Machine-learning estimates, not calculations

| compound | method | remark | result |
|---|---|---|---|
| CuZn(110) deposited on Si3N4(0001) (α-silicon nitride type) | ML-estimated r2SCAN+rVV10 | this method failed its lab check | separation work 1.43 J/m2 |
| hexagonal Ti(10-10) on top of cubic LuIr2(110) | ML-estimated r2SCAN+rVV10 | - | ideal work of separation (W_sep) 5.58 J/m2 |
| Cr(110) on BaF2(110) (fluorite structure) | ML-estimated r2SCAN+rVV10 | this method failed a lab check: a work of adhesion's change between two substrates | separation work 0.63 J/m2 |
| hexagonal MgB2(10-11) on top of cubic V3Sb(110) | ML-estimated r2SCAN+rVV10 | - | ideal work of separation (W_sep) 4.44 J/m2 |
| Ga(010) deposited on Hf-terminated orthorhombic perovskite-structured SrHfO3(101) | ML-estimated r2SCAN+rVV10 | this method failed a lab check: a work of adhesion's change between two substrates | separation work 0.86 J/m2 |
| trigonal TiS2(0001) on top of trigonal SrZn2P2(0001) | ML-estimated r2SCAN+rVV10 | - | ideal work of separation (W_sep) 0.53 J/m2 |
| hexagonal Zn(0001) on top of cubic LaMg3(111) | ML-estimated r2SCAN+rVV10 | - | ideal work of separation (W_sep) 2.04 J/m2 |
| hexagonal MoS2(0001) on top of rhombohedral CuGaO2(01-12) | ML-estimated r2SCAN+rVV10 | - | ideal work of separation (W_sep) 0.43 J/m2 |
| Cr(110) on MgF2(100) (rutile structure) | ML-estimated r2SCAN+rVV10 | this method failed a lab check: a work of adhesion's change between two substrates | separation work 0.59 J/m2 |
| cubic V(100) on top of hexagonal Si3N4(10-10) | ML-estimated r2SCAN+rVV10 | this method failed a lab check: work of separation | ideal work of separation (W_sep) 3.86 J/m2 |
| orthorhombic CaAg(010) on top of cubic V3Sn(100) | ML-estimated r2SCAN+rVV10 | - | ideal work of separation (W_sep) 1.96 J/m2 |
| cubic SrPd2(100) on top of tetragonal Zr3Te(100) | ML-estimated r2SCAN+rVV10 | - | ideal work of separation (W_sep) 2.76 J/m2 |
| Fd-3m ZrMo2(110) on R-3m KPrO2(10-14) | ML-estimated r2SCAN+rVV10 | this method failed a lab check: work of separation | ideal work of separation (W_sep) 1.23 J/m2 |
| cubic LaSb(100) on top of cubic YRh2(111) | ML-estimated r2SCAN+rVV10 | - | ideal work of separation (W_sep) 2 J/m2 |
| cubic ZnSe(100) on top of tetragonal InGaAs2(100) [zincblende (110)] | ML-estimated r2SCAN+rVV10 | - | ideal work of separation (W_sep) 0.54 J/m2 |
| orthorhombic CdP2(100) on top of tetragonal BaO2(001) | ML-estimated r2SCAN+rVV10 | - | ideal work of separation (W_sep) 0.51 J/m2 |
| cubic Co2MnSi(110) on top of tetragonal NdOBr(001) | ML-estimated r2SCAN+rVV10 | this method failed a lab check: work of separation | ideal work of separation (W_sep) 0.3 J/m2 |
| hexagonal Sr(10-11) on top of orthorhombic NiB(010) | ML-estimated r2SCAN+rVV10 | - | ideal work of separation (W_sep) 1.93 J/m2 |
| tetragonal TiH2(112) on top of tetragonal MgTa2O6(100) | ML-estimated r2SCAN+rVV10 | this method failed a lab check: work of separation | ideal work of separation (W_sep) 1.65 J/m2 |
| trigonal Ni2In3(0001) on top of hexagonal LaGa2(0001) | ML-estimated r2SCAN+rVV10 | - | ideal work of separation (W_sep) 2.65 J/m2 |
| cubic TmIn3(100) on top of cubic LaCd(100) | ML-estimated r2SCAN+rVV10 | - | ideal work of separation (W_sep) 2.11 J/m2 |
| Fm-3m LaS(100) on I4/mmm Na4OI2(001) | ML-estimated r2SCAN+rVV10 | this method failed a lab check: work of separation | ideal work of separation (W_sep) 0.28 J/m2 |
| orthorhombic FeAl3Si2(110) on top of hexagonal Lu(10-11) | ML-estimated r2SCAN+rVV10 | - | ideal work of separation (W_sep) 3.02 J/m2 |
| trigonal Sc2C(0001) on top of cubic YNi2(110) | ML-estimated r2SCAN+rVV10 | - | ideal work of separation (W_sep) 3.01 J/m2 |